Estimated by a model fitted to DFT

{"compound": "film of BaTiO3(110) [P4mm] on MgGeAs2(110) [I-42d]", "method": "ML-r2SCAN+rVV10", "work of separation [J/m²]": 1.3}
{"compound": "film of Ir(110) [Fm-3m] on Co2MnSi(110) [Fm-3m]", "method": "ML-r2SCAN+rVV10", "work of separation [J/m²]": 5.4}
{"compound": "film of CuAl2(110) [I4/mcm] on InSe(0001) [P-6m2]", "method": "ML-r2SCAN+rVV10", "remark": "this method failed a lab check: work of separation", "work of separation [J/m²]": 0.5}
{"compound": "wolframite-type MgWO4(010) covered by K(110)", "method": "ML-r2SCAN+rVV10", "remark": "this method failed a lab check: a work of adhesion's change between two substrates", "work of separation [J/m²]": 0.6}
{"compound": "I4/mmm NbGa3(101) on I4/mcm Ta2B(211)", "method": "ML-r2SCAN+rVV10", "work of separation [J/m²]": 3.9}
{"compound": "In2O3(11−20) (corundum type) covered by Cu(111)", "method": "ML-r2SCAN+rVV10", "remark": "this method failed a lab check: a work of adhesion's change between two substrates", "work of separation [J/m²]": 1.5}
{"compound": "film of TiRu(100) [Pm-3m] on Ti5Si4(001) [P41212]", "method": "ML-r2SCAN+rVV10", "work of separation [J/m²]": 5.2}
{"compound": "film of Al(111) [Fm-3m] on InAs(110) [F-43m]", "method": "ML-r2SCAN+rVV10", "remark": "this method failed a lab check: work of separation", "work of separation [J/m²]": 0.9}
{"compound": "film of Rh(111) [Fm-3m] on ZnS(0001)A [P63mc] [4H polytype]", "method": "ML-r2SCAN+rVV10", "remark": "this method failed a lab check: work of separation", "work of separation [J/m²]": 1.8}
{"compound": "film of LaCuO2(01-12) [R-3m] on La2O2Te(101) [I4/mmm]", "method": "ML-r2SCAN+rVV10", "work of separation [J/m²]": 0.7}
{"compound": "film of Mo(110) [Im-3m] on Sn(100) [I41/amd]", "method": "ML-r2SCAN+rVV10", "work of separation [J/m²]": 3.3}
{"compound": "film of ThIr5(11-21) [P6/mmm] on V3S(101) [I-42m]", "method": "ML-r2SCAN+rVV10", "work of separation [J/m²]": 4.9}
{"compound": "film of TiW(110) [Fd-3m] [bcc (110)] on YIr2(110) [Fd-3m]", "method": "ML-r2SCAN+rVV10", "work of separation [J/m²]": 5}
{"compound": "film of Fe3Si(111) [Fm-3m] on InP(111)B [F-43m]", "method": "ML-r2SCAN+rVV10", "remark": "this method failed a lab check: work of separation", "work of separation [J/m²]": 3.1}
{"compound": "film of VRh3(100) [Pm-3m] on NaN3(01-12) [R-3m]", "method": "ML-r2SCAN+rVV10", "remark": "this method failed a lab check: work of separation", "work of separation [J/m²]": 0.9}
{"compound": "film of Pd(110) [Fm-3m] on K2PtS2(001) [Immm]", "method": "ML-r2SCAN+rVV10", "remark": "this method failed a lab check: work of separation", "work of separation [J/m²]": 0.7}
{"compound": "film of SmRh(111) [Pm-3m] on Ta(110) [Im-3m]", "method": "ML-r2SCAN+rVV10", "work of separation [J/m²]": 3.9}
{"compound": "Li(110) on Si-ended RuSi(111) (caesium chloride structure)", "method": "ML-r2SCAN+rVV10", "remark": "this method has passed no lab check, and failed one on pairs that react", "work of separation [J/m²]": 2.5}
{"compound": "film of Co(0001) [P63/mmc] on Hf(10-10) [P63/mmc]", "method": "ML-r2SCAN+rVV10", "work of separation [J/m²]": 4.2}
{"compound": "film of TaSi2(0001) [P6422] on TaO2(100) [P42/mnm]", "method": "ML-r2SCAN+rVV10", "work of separation [J/m²]": 2.1}
{"compound": "Pm-3m Po(100) on P63/mmc MoSe2(0001)", "method": "ML-r2SCAN+rVV10", "remark": "this method failed a lab check: work of separation", "work of separation [J/m²]": 0.4}
{"compound": "film of TiAl(001) [P4/mmm] on As2Te3(100) [C2/m]", "method": "ML-r2SCAN+rVV10", "remark": "this method failed a lab check: work of separation", "work of separation [J/m²]": 3.4}
{"compound": "P4mm PbTiO3(100) on R-3m AgScO2(01-12)", "method": "ML-r2SCAN+rVV10", "work of separation [J/m²]": 1.4}
{"compound": "film of BaS3(001) [P-421m] on BaSiF6(10-10) [R-3m]", "method": "ML-r2SCAN+rVV10", "work of separation [J/m²]": 0.5}
{"compound": "film of W(100) [Pm-3n] on Ag2BaSnSe4(001) [I222]", "method": "ML-r2SCAN+rVV10", "remark": "this method failed a lab check: work of separation", "work of separation [J/m²]": 2.5}
{"compound": "film of CaZrO3(001) [Pnma] on AgInS2(110) [I-42d]", "method": "ML-r2SCAN+rVV10", "work of separation [J/m²]": 1.2}
{"compound": "film of Ti(0001) [P63/mmc] on LiGa(110) [Fd-3m]", "method": "ML-r2SCAN+rVV10", "work of separation [J/m²]": 2.7}
{"compound": "film of C(100) [Fd-3m] on RuTe2(100) [Pa-3]", "method": "ML-r2SCAN+rVV10", "work of separation [J/m²]": 2.4}
{"compound": "film of CoGe(100) [C2/m] on K2SiF6(111) [Fm-3m]", "method": "ML-r2SCAN+rVV10", "remark": "this method failed a lab check: work of separation", "work of separation [J/m²]": 0.3}
{"compound": "film of Ir3Ge7(100) [Im-3m] on ZrH2(101) [I4/mmm]", "method": "ML-r2SCAN+rVV10", "work of separation [J/m²]": 2.3}
{"compound": "P63/mmc Co(10-10) on Pmmn Cu3Al(001)", "method": "ML-r2SCAN+rVV10", "work of separation [J/m²]": 4.2}
{"compound": "film of FeNi(101) [P4/mmm] on Al2O3(0001) [R-3c]", "method": "ML-r2SCAN+rVV10", "remark": "this method failed a lab check: work of separation", "work of separation [J/m²]": 2.1}